These calculated values have been blurred a little, so none is exact

Calculations on an extra, interstitial F atom beside C at a N site in wurtzite GaN with approximate HSE06 (remark: C_N–F_i can rearrange into a lower defect) yield a 0/-2 charge-state transition energy above the VBM of 2.49 eV.
With approximate HSE06, we obtain for La on Zr's site next to N on O's site in monoclinic ZrO2 an energy of the +1/0 transition above the valence band top of 1.06 eV.
Calculations on a single P atom replacing Te next to P on the Te sublattice in zinc-blende CdTe (space group F-43m) with approximate HSE06 (remark: a lower state of P_Te–P_Te(+1) may be missing) yield a transition level above valence band (+1/-2) of 0.69 eV.
With approximate HSE06, we obtain for Ca in place of one Hf atom in m-HfO2 (remark: the host may rearrange around Ca_Hf(0)) a thermodynamic charge transition level (0/-2) from the valence band of 1.05 eV.
Calculations on a Zr atom occupying an Al site beside Y in place of one Al atom in alpha-Al2O3 with approximate HSE06 yield an energy of the +1/0 transition above the valence band top of 5.69 eV.
With approximate HSE06, we obtain for the C-on-O substitution and Si on the Hf sublattice side by side in HfZrO4 (space group Pc) (an ordered alloy) a location of ε(+1/-2) above the valence band edge of 3.65 eV.
Calculations on a nearest-neighbor pair of interstitial hydrogen and fluorine replacing an oxygen atom in sinoite (Si2N2O) with approximate HSE06 (remark: the host may rearrange around F_O–H_i(0)) yield a E(+2/0) − E_VBM of 1.99 eV.
With approximate HSE06, we obtain for Si on the Hf sublattice immediately neighbouring F at a site normally held by O in hafnon, HfSiO4 a 0/-1 level relative to the VBM of 4.97 eV.
With approximate HSE06, we obtain for substitutional N on the O sublattice beside Al replacing a Ga atom in β-Ga2O3 (remark: Al_Ga–N_O(+4) has rearranged away from the named sites; Al_Ga–N_O(+3) has rearranged away from the named sites; the host may rearrange around Al_Ga–N_O(+4)) a position of the +4/+3 level above the VBM of 1.09 eV.
With approximate HSE06, we obtain for boron at a carbon site next to a Mg_Si substitution in 4H-SiC (space group P63mc) (remark: B_C–Mg_Si can rearrange into a lower defect) a -1/-2 level, VBM-referenced of 1.99 eV.
With approximate HSE06, we obtain for a complex of Si replacing a Ga atom and a vacancy on the As site in zinc-blende GaAs (remark: Si_Ga–v_As can rearrange into a lower defect) a transition level above valence band (+2/0) of -0.02 eV.
With approximate HSE06, we obtain for the Mg_Al-V_La pair in rhombohedral LaAlO3 (remark: the host may rearrange around Mg_Al–v_La(+1); a lower state of Mg_Al–v_La(+1) may be missing; the host may rearrange around Mg_Al–v_La(0)) a +1/0 level, VBM-referenced of 0.45 eV.
Calculations on a complex of Al in place of one Si atom and substitutional C on the Si sublattice in α-quartz SiO2 with approximate HSE06 yield a transition level for 0/-1 relative to the VBM of 2.76 eV.
With approximate HSE06, we obtain for Zn at a site normally held by Ga as a nearest neighbour of a single Ga vacancy in crystalline InGaZnO4, with Ga and Zn ordered in rows (remark: the host may rearrange around Zn_Ga–v_Ga(-1)) a location of ε(-1/-3) above the valence band edge of 2.22 eV.
With approximate HSE06, we obtain for Hf at a site normally held by Si paired with Al on the Si sublattice at nearest-neighbour distance in β-Si3N4 (remark: some electrons of Al_Si–Hf_Si(-2) may be the host's own) a -1/-2 level, VBM-referenced of 5.2 eV.
With approximate HSE06, we obtain for nitrogen substituting for oxygen beside boron at a magnesium site in MgO (space group Fm-3m) a transition level above valence band (0/-2) of 6.06 eV.